compound & symmetry & system & method & energy of formation [eV] \\
\hline
Sr$_2$Pd$_2$Al$_3$ & C2/m, no. 12 & neutral Sr vacancy defect (Vac$_\text{Sr}$), Sr-rich & ML-r2SCAN & 2.06 \\